Within ML-r2SCAN, largely disordered HfPt in contact with a-HfO₂, with 7 interfacial O atoms per nm² (remark: a learned potential made the glass; this method failed a lab check) is found to have an effective work function (EWF) of 3.91 eV.
NaSbI4 (R3) was studied in ML-rev-vdW-DF2, where its estimated band gap Eg equals 1.77 eV.
AuHf₃ (Pm3̄n, no. 223) was studied in ML-PBEsol+SOC, where its intrinsic resistivity at 300 K equals 51 uOhm cm.
the interface between LaSe and diamond (110) was studied in ML-r2SCAN with HSE06 band edges (remark: this method failed a lab check), where its ΦBn equals 3.93 eV.
amorphous Be0.8Si0.2O1.2 on monolayer WSe2 was studied in ML-r2SCAN with hybrid band edges (remark: a learned potential made the glass; this method failed a lab check), where its CBO (Be₀.₈Si₀.₂O₁.₂ relative to WSe₂) equals 2.64 eV.
A C atom occupying a P lattice site (C_{P}) in AuK₅P₂ (P6₃/mmc, no. 194) was studied in ML-r2SCAN+rVV10 with HSE06 band edges (remark: further charges may be stable), where its (1+/0) charge transition level above the VBM equals 0.60 eV.
Within ML-RPBE, Mn₃TbN₂ (101̄0) (P6/mmm, no. 191) is found to have a N adsorption energy (RPBE) of -1.17 eV.
Within ML-r2SCAN+rVV10, Ba2TiSe5 (P21/c) is found to have a mh* of 2.09 m0.
Within ML-r2SCAN, Ba3NaZrRuO6 (I4/mmm) is found to have a plasma energy ħω_p of 1.93 eV.
SrBe(CN2)2 (I4/mcm) was studied in ML-r2SCAN, where its static dielectric constant equals 8.5.
Within ML-r2SCAN+rVV10 with HSE06 band edges, P4₁2₁2 SiO₂ (100) covered by Fm3̄m KF (100) is found to have a valence band step from SiO₂ to KF of -0.18 eV.
Within ML-PBEsol, AlGaNi (F4̄3m, no. 216) is found to have a shear modulus G of 45.9 GPa.
the InAlAs (In content 25%)/In₀.₂₅Al₀.₇₅As₀.₂₅P₀.₇₅ heterojunction, pseudomorphic on GaAs(001) was studied in ML-HSE06+SOC (remark: this method failed a lab check), where its valence band step from In₀.₂₅Al₀.₇₅As₀.₂₅P₀.₇₅ to In₀.₂₅Al₀.₇₅As equals 0.42 eV.
amorphous Si45P35S20 was studied in ML-r2SCAN with HSE06's shift (remark: a learned potential made the glass; this method failed a lab check), where its estimated optical band gap (Tauc) equals 1.65 eV.
Within ML-r2SCAN, NbHfN₂ (R3̄m, no. 166) is found to have a formation energy per atom of -1.53 eV atom⁻¹.
GaDyO₃ (R3c, no. 161) was studied in ML-r2SCAN, where its formation energy per atom equals -2.99 eV atom⁻¹.
Within ML-r2SCAN+rVV10, HfMnCu₂S₄ (C2/m, no. 12) is found to have a Tr(κL)/3 of the isotopically pure material at 300 K (BTE, r2SCAN functional) of 1.83 W m⁻¹ K⁻¹.
Within ML-HSE06+SOC, the In₀.₉₃₇₅Al₀.₀₆₂₅As₀.₈₇₅Sb₀.₁₂₅/InAsP (P content 56.25%) heterojunction, pseudomorphic on In₀.₃₇₅Ga₀.₆₂₅As(001) (remark: this method failed a lab check) is found to have a valence band step from InAs₀.₄₃₇₅P₀.₅₆₂₅ to In₀.₉₃₇₅Al₀.₀₆₂₅As₀.₈₇₅Sb₀.₁₂₅ of 0.47 eV.
Within ML-r2SCAN, Ta₃Si in contact with a-SiO₂ (remark: a learned potential made the glass) is found to have an unrelaxed work of separation of 1.50 J m-2.
the interface between NbIr and InP (110) was studied in ML-r2SCAN, where its interfacial energy per unit area (γ_int) equals 0.68 J m-2.
ZnTaN2 (Cmcm) was studied in ML-r2SCAN, where its shear modulus G equals 99 GPa.
Pt and Ca on each other's sites in K3Ca2PtO6 (C2/m) (charge: 0) was studied in ML-r2SCAN, where its E_f (close antisite pair) equals 2.32 eV.
Within an ML model of a dielectric-dependent hybrid+SOC, β-Ga2O3/β-Al1.25Ga0.75O3 on β-AlIn0.5Ga0.5O3(−201) (remark: this method failed a lab check) is found to have a valence band step from β-Al₁.₂₅Ga₀.₇₅O₃ to β-Ga₂O₃ of 0.26 eV.
The (001) surface of ZrV(ScO3)2 (P2/m) was studied in an ML model of the study of adsorption in HSE06+D4 (starting from r2SCAN's structures), where its ΔE_ads(CO) at the HSE06-D4 level equals -1.15 eV.
the GaAsP (P content 37.5%)/ZnSeTe (Te content 6.25%) heterojunction, pseudomorphic on InP(001) was studied in ML-HSE06+SOC (remark: this method failed a lab check), where its valence band step from ZnSe₀.₉₃₇₅Te₀.₀₆₂₅ to GaAs₀.₆₂₅P₀.₃₇₅ equals 0.70 eV.
Al₂Ni₄YLa (Pmm2, no. 25) was studied in ML-r2SCAN, where its plasma energy ħω_p equals 3.90 eV.
The interchange of one Nb atom and one Sn atom in Ru₄Sn₂Nb₄Ta₁₁ (P6̄, no. 174) (charge: 0) was studied in ML-r2SCAN, where its E_f (close antisite pair) equals 0.22 eV.
Sc₂GeO₅ (010) (Pmc2₁, no. 26) was studied in ML-r2SCAN, where its ionization potential (IP) equals 7.57 eV.
MoMg₂NaO₆ (C2/m, no. 12) was studied in ML-r2SCAN, where its mh* equals 6.1 m0.
Within ML-r2SCAN with HSE06 band edges, a Mg atom occupying a Tl lattice site (Mg_{Tl}) in TlKO₂ (R3̄m, no. 166) (optimal growth conditions for forming the defect) (remark: further charges may be stable) is found to have a defect formation energy at mid-gap of 1.29 eV.
A neutral vacant Te site (Va_{Te}) in LaMgSrKTe₄ (R3m, no. 160) (Te-rich conditions) was studied in ML-r2SCAN+rVV10, where its E_form equals 4.00 eV.
TaMnSr₄O₈ (Cmmm, no. 65) was studied in ML-r2SCAN+U, where its formation energy per atom equals -3.12 eV atom⁻¹.